# Neural-network predictions for materials that may not exist (not first-principles results)

Calculations on the Ba-Ca-Sn compound BaCaSn (No. 62) with ML-DFT (r2SCAN) (remark: without LO-TO splitting) yield a top optical phonon of 174 cm⁻¹.
Calculations on In0.5Ga0.5As/In0.875Ga0.125As0.1875P0.8125 on In0.9375Ga0.0625P(110) with ML-HSE06+SOC (remark: this method failed a lab check) yield an electron barrier from the first layer into the second of 0.20 eV.
With ML-DFT (r2SCAN), we obtain for the La-Ru compound La3Ru7 (No. 2) a plasma frequency of 2.46 eV.
With ML-hybrid DFT (HSE06), we obtain for O vacancy in C15H18O2 (P-1) (remark: further charges may be stable) a transition level above valence band (+1/0) of 0.85 eV.
Calculations on a film of cubic HfB12(111) on orthorhombic BaSi2O5(100) with ML-r2SCAN+rVV10 (remark: this method failed a lab check) yield a work of separation of 0.55 J/m².
With ML-r2SCAN+rVV10, we obtain for monolayer h-BN/Bi(01-12) a unrelaxed work of separation of 0.27 J/m².
With ML-r2SCAN+rVV10, we obtain for gold manganese indium selenide (AuMnInSe3) (No. 8) (at 300 kelvin) an isotopically pure lattice thermal conductivity of 0.68 W/(m K).
With ML-DFT (PBEsol), we obtain for Y3Sc2Sn6B8Rh9 (No. 63) an energy of formation of -0.71 eV per atom.
Calculations on potassium bromoplatinite (No. 123) with ML-r2SCAN and r2SCAN+rVV10 yield a static permittivity of 4.79.
Calculations on Li2Mg6Ag4Te9 (P-1) with ML-DFT (r2SCAN) yield an energy of formation of -0.78 eV per atom.
With ML-r2SCAN with HSE06's shift, we obtain for amorphous Si78Y22 oxynitride with 30% N (remark: a learned potential made the glass; this method failed a lab check) an estimated Tauc gap of 5.09 eV.
With ML-DFT (r2SCAN), we obtain for sodium calcium yttrium fluoride (NaCaYF6) (No. 143) an estimated band gap of 7.71 eV.
Calculations on the GaSb–In0.9375Al0.0625As0.75Sb0.25 heterointerface on InAs(001) with ML-HSE06+SOC (remark: this method failed a lab check) yield an electron barrier from the first layer into the second of -0.78 eV.
Calculations on rhombohedral RbTbSe2(0001) on top of hexagonal ZnO(11-20) with ML-r2SCAN+rVV10 with HSE06 band edges (remark: 4f levels left out) yield a valence offset (film less substrate) of 2.68 eV.
Calculations on La2WO5(O2) (P-1) with ML-r2SCAN+rVV10 yield an estimated band gap of 2.75 eV.
Calculations on InSnPO6 (No. 30) with ML-DFT (r2SCAN) yield an energy of formation of -2.02 eV per atom.